Crystal, Space group, Case, Functional, Remark, Result
BaCdP4O12, No. 14, "neutral Ba vacancy (V_{Ba}), Ba-rich", ML-r2SCAN, -, defect formation energy 13.0 eV
LiNbO2F, No. 123, -, "ML-r2SCAN, from the Fermi surface", -, mean plasma frequency 4.5 eV
LiInCO3, P21/c, "I on O's site, in the growth that favours it most", ML-r2SCAN with HSE06 band edges, further charges may be stable, formation energy with Fermi level in mid gap 3.0 eV
ZrSnSe3, No. 12, Zr vacancy (V_{Zr}), ML-r2SCAN+rVV10 with HSE06 band edges, further charges may be stable, transition level above valence band (+1/0) 0.0 eV
Ca2La4Sn15Rh9, No. 139, -, ML-r2SCAN, -, energy of formation -0.7 eV/atom
NaHF2, I4/mcm, -, ML-HSE06, -, electronic permittivity 1.9
LiGa2AsS2, No. 119, "H in an interstitial position (H_{i}), in the growth regime where the defect forms most readily", ML-r2SCAN with HSE06 band edges, further charges may be stable, formation energy with Fermi level in mid gap 1.5 eV
Zr2PdO6, No. 14, -, ML-r2SCAN+D4, -, static permittivity 22